A fitted model's guesses for known or invented materials:

LaP₃O₉ in Cc, #9 / ML-r2SCAN / effective mass of electrons: 23.6 m_0
RbErTi₂O₆ in Pmn2₁, #31 / ML-r2SCANh / high-frequency dielectric constant ε_∞: 4.66
Mn₂BrNO₁₀ in P2₁/m, #11 / ML-r2SCAN+U+rVV10 / hole effective mass: 9.3 m_0
BaLa₂AlO₄N in I4/mcm, #140 / ML-HSE06 / high-frequency dielectric constant ε_∞: 4.63
amorphous Zr45La34Al21 oxide / ML-r2SCAN+rVV10 (remark: a learned potential made the glass) / E: 111 GPa
amorphous B₀.₉Ca₀.₁O₁.₄₅ deposited on GaN / ML-r2SCAN with hybrid band edges (remark: a learned potential made the glass; this method failed a lab check) / conduction band discontinuity ΔE_c (positive if higher in the insulator): 4.29 eV
AgBe2InTe4 in I-42m / ML-r2SCAN / enthalpy of formation: -0.36 eV atom⁻¹
AlPO₄ in P-42₁m, #113, neutral O vacancy defect, O-rich limit / ML-r2SCAN / E_f: 4.85 eV
Ti3In in P42/n, In and Ti on each other's sites, charge: 0 / ML-r2SCAN / antisite pair formation energy (nearby sites): 1.23 eV
a-SiO₂/a-HfO₂ heterostructure with a ternary oxide interlayer of 50 cation% Y and 50 cation% Mo / ML-r2SCAN (remark: a learned potential made the glass; this method failed a lab check; the HfO2 is largely crystalline) / threshold voltage shift ΔV_th: -0.264 V
GaAs(100) covered by TaGe₂ / ML-r2SCAN / specific interfacial energy: 1.21 J/m2
Sc₂Si₂Sn₂Sb₂S₁₅ in C2/m, #12, Sc vacancy defect / ML-DD-RSH-CAM (remark: further charges may be stable) / acceptor ionization energy (0/-): 0.96 eV
Cs3GeTe3 in C2/c, (010) surface / ML-r2SCAN+rVV10 / IP: 3.27 eV
Sr4As2O in I4/mmm, C on As's site, in the growth that favours it most / ML-r2SCAN+rVV10 with HSE06 band edges (remark: further charges may be stable) / formation energy for E_F in the middle of the band gap: 2.60 eV
Ba6Tl3In3P8S21 in P-1 / ML-r2SCAN / high-frequency dielectric constant ε_∞: 5.62
CaAl₃Ga₉O₂₀ in C2, #5 / ML-r2SCAN / clamped-ion permittivity ε_∞ computed with the r2SCAN functional: 3.47
GaAs₁₋ₓSbₓ (x = 0.0625)/InₓAl₁₋ₓP (x = 0.375) heterojunction grown on In₀.₁₈₇₅Al₀.₈₁₂₅As₀.₈₁₂₅Sb₀.₁₈₇₅(001) / ML-HSE06+SOC (remark: this method failed a lab check) / conduction band discontinuity ΔE_c (positive if higher in the second layer): 0.29 eV
PbPuBr₆ in C2/m, #12 / ML-r2SCAN+rVV10 / shear modulus: 6.7 GPa
β-Ga₂O₃/β-(AlₓGa₁₋ₓ)₂O₃ (x = 0.75) heterojunction grown on β-Ga₂O₃(010) / an ML model of a dielectric-dependent hybrid+SOC (remark: this method failed a lab check) / conduction band discontinuity ΔE_c (positive if higher in the second layer): 1.46 eV
GaTi4S8 in R-3m / ML-r2SCAN / Drude plasma frequency: 2.03 eV
melt-quenched amorphous S-As-Sb (39 at.% As and 12 at.% Sb, balance S) / ML-r2SCAN+D3 (remark: a learned potential made the glass) / ΔE_form: -0.06 eV atom⁻¹
double perovskite Ca₂MgWO₆ / ML-DD-r2SCANH with spin-orbit coupling / estimated electronic band gap: 5.85 eV
K₂MoO₃S in C2/m, #12 / ML-r2SCAN / shear modulus: 10.4 GPa
AlGaN₂(000-1) covered by ZrNi₃ / ML-r2SCAN with HSE06 band edges (remark: this method failed a lab check) / φ_Bn: 2.02 eV
OsO2 on Si(001), with segregated W / ML-r2SCAN with HSE06 band edges (remark: this method failed a lab check) / φ_Bn: 0.49 eV
Sc₂SiI₂ in R-3m, #166 / ML-r2SCAN+U and PBEsol+U / static dielectric constant: 23.9
Rb₃PuAg₃Hg₂F₁₄ in P-4m2, #115 / ML-r2SCAN+U and HSE06 / high-frequency dielectric constant ε_∞: 2.58
melt-quenched amorphous zinc indium aluminum oxide (Zn₀.₅₆In₀.₂₆Al₀.₁₈O₁.₂₂) / ML-r2SCAN+rVV10 (remark: a learned potential made the glass) / E: 101 GPa
paratellurite-structured TeO₂(100) covered by Cu₃Au(111) / ML-r2SCAN+rVV10 with HSE06 band edges / φ_Bn: 1.79 eV
Si(100) covered by Y₅Ge₃ / ML-r2SCAN / specific interfacial energy: 0.26 J/m2
P63/mmc MoTe2(0001) on Pm-3m K3OI(110) / ML-r2SCAN+rVV10 with HSE06 band edges / valence band discontinuity ΔE_v (positive if higher in the film): -0.47 eV
SrAgF₄ in P3₂21, #154 / ML-r2SCAN+U / estimated electronic band gap: 1.46 eV